Machine-learning estimates, not calculations

[ML-HSE06] orthorhombic yttrium fluoride [Pnma], diffusion of interstitial Zr, 4+ charge state: migration barrier = 2.23 eV
[surrogate HSE06] polar orthorhombic hafnium oxide [Pca21], diffusion of interstitial Pd, 2+ charge state: migration barrier = 2.26 eV
[surrogate r2SCAN] 4H-silicon carbide [P63mc], vacancy-assisted diffusion of substitutional Ta on Si sites, 1- charge state: migration barrier = 4.14 eV
[ML-estimated r2SCAN] wurtzite zinc oxide [P63mc], diffusion of interstitial B, 1+ charge state: migration barrier = 1.06 eV
[estimated r2SCAN] zinc-blende ZnTe [F-43m], vacancy-assisted diffusion of substitutional C on Zn sites, neutral charge state: migration barrier = 2.28 eV
[ML-predicted HSE06] β-gallium oxide [C2/m], diffusion of interstitial Se, 2+ charge state: migration barrier = 0.69 eV
[ML-r2SCAN] θ-alumina [C2/m], diffusion of interstitial Hf, 1+ charge state: migration barrier = 1.47 eV
[estimated r2SCAN] GaAs [F-43m], Cd migration by the interstitial mechanism, zinc-blende, charge +2: migration barrier = 0.55 eV